{"formula": "Sr0.5Ca0.5ZrO3/AgNb0.25Sb0.75O3 heterojunction on Y0.5Bi0.5LuO3(001)", "xc": "an ML model of a dielectric-dependent hybrid + SOC", "remark": "this method failed a lab check", "VBO (Sr0.5Ca0.5ZrO3 relative to AgNb0.25Sb0.75O3) [eV]": -0.95}
{"formula": "Sb3Au21C8", "sg": "P-4m2", "xc": "ML-r²SCAN", "remark": "without LO-TO splitting", "maximum zone-center phonon frequency (no LO-TO splitting) [cm^-1]": 944}
{"formula": "HgZnCa3SrSe4S2(010)", "sg": "No. 2", "xc": "ML-r2SCAN+rVV10", "surface energy σ [J m⁻²]": 0.57}
{"formula": "LaS2", "sg": "No. 14", "xc": "ML-r²SCAN", "CBM effective mass [m0]": 0.42}
{"formula": "δ-AlO2H(010)", "sg": "No. 31", "xc": "ML-r²SCAN", "IP [eV]": 5.37}
{"formula": "La3Pt4Sn4", "sg": "Immm", "xc": "ML-r²SCAN", "free-carrier plasma frequency [eV]": 3.37}
{"formula": "Ag2GeOSe2", "sg": "No. 36", "case": "Ge on the Ag site", "xc": "ML-r2SCAN+rVV10 with HSE06 band edges", "remark": "further charges may be stable", "(+/0) level relative to the valence band maximum [eV]": 0.86}
{"formula": "MgB4(001) covered by SrY2O4(100)", "xc": "ML-r2SCAN+rVV10 with HSE06 band edges", "VBO (SrY2O4 relative to MgB4) [eV]": -3.41}
{"formula": "SrZnF4", "sg": "Cmc21", "xc": "ML-r²SCAN", "remark": "without LO-TO splitting", "maximum zone-center phonon frequency (no LO-TO splitting) [cm^-1]": 492}
{"formula": "TiIr3/CdZnTe2(110) Schottky contact", "xc": "ML-r2SCAN with HSE06 band edges", "remark": "this method failed a lab check", "n-SBH [eV]": 0.59}
{"formula": "Al7Zr25N20", "sg": "No. 186", "xc": "ML-r²SCAN", "predicted energy band gap [eV]": 0.00}
{"formula": "Pnma ThS2(001) on C2/c Y2GeO5(20-1)", "xc": "ML-r2SCAN+rVV10", "remark": "this method failed a lab check", "work of separation W_sep [J m⁻²]": 1.25}
{"formula": "Sn2Co2BaO7", "sg": "No. 15", "xc": "ML-r2SCAN+U", "hole mass [m0]": 6.0}
{"formula": "VBe4AgO7", "sg": "No. 10", "xc": "ML-HSE06", "predicted energy band gap [eV]": 2.30}
{"formula": "BeMgGe", "sg": "No. 187", "xc": "ML-PBEsol", "bulk modulus B [GPa]": 73}
{"formula": "SrC2Cl6", "sg": "No. 205", "xc": "ML-HSE06", "formation energy [eV atom⁻¹]": -1.01}
{"formula": "Al4Mg8Sr(001)", "sg": "No. 139", "xc": "ML-r²SCAN", "E_vac − EF [eV]": 3.65}
{"formula": "PtK2Cl4F2", "sg": "No. 2", "xc": "ML-r²SCAN", "CBM effective mass [m0]": 1.55}
{"formula": "monolayer WSSe (S side down) on Rh(111)", "xc": "ML-r2SCAN+rVV10 with HSE06 band edges", "remark": "this method failed a lab check", "n-SBH [eV]": 0.80}
{"formula": "melt-quenched amorphous W0.56Si0.39Ti0.05", "xc": "ML-r²SCAN", "remark": "a learned potential made the glass", "ΔEf [eV atom⁻¹]": 0.05}
{"formula": "In2TeSe2(010)", "sg": "No. 71", "xc": "ML-r2SCAN+rVV10", "surface energy σ [J m⁻²]": 0.32}
{"formula": "K2SnNb3O9", "sg": "P3m1", "case": "(0001) surface", "xc": "ML-r²SCAN", "surface energy σ [J m⁻²]": 0.52}
{"formula": "glassy Al0.94Zn0.06O1.47", "xc": "ML-r2SCAN+rVV10", "remark": "a learned potential made the glass", "ΔEf [eV atom⁻¹]": -3.14}
{"formula": "Y2Mn2Ga5Cu4Ge2Ir2(111)", "sg": "No. 123", "xc": "ML-r²SCAN", "surface energy σ [J m⁻²]": 1.38}
{"formula": "Ca2Y2Zn2IrAu", "sg": "P-6m2", "xc": "ML-r²SCAN", "free-carrier plasma frequency [eV]": 3.37}
{"formula": "GeSi2Te5", "sg": "No. 2", "xc": "ML-HSE06", "optical permittivity ε_opt": 8.9}
{"formula": "Sr2In2O5", "sg": "Pnma", "case": "at 300 K", "xc": "ML-r²SCAN", "phonon thermal conductivity of the isotopically pure crystal [W/(m·K)]": 2.99}
{"formula": "a-SiO2/a-HfO2 (oxide layer: 75% Eu + 25% In)", "xc": "ML-r²SCAN", "remark": "a learned potential made the glass; this method failed a lab check; the HfO2 is largely crystalline", "ΔVt [V]": -0.361}
{"formula": "MgSiN2", "sg": "I-42d", "case": "(110) surface, from the bulk band edges", "xc": "ML-HSE06", "IP [eV]": 6.58}
{"formula": "Pd3Sn on α-Ga2O3(11-20)", "xc": "ML-r²SCAN", "specific interfacial energy [J m⁻²]": 1.85}
{"formula": "F in Au at 450 K", "xc": "ML-r²SCAN", "free energy of grain boundary segregation [eV]": -0.49}
{"formula": "AgSc4", "sg": "No. 12", "xc": "ML-r²SCAN", "shear modulus G [GPa]": 30.6}